Surrogate-model predictions for materials that may not exist (not simulated directly).

[ML-r²SCANh] LaHS (P6_3/mmc): predicted band gap = 3.29 eV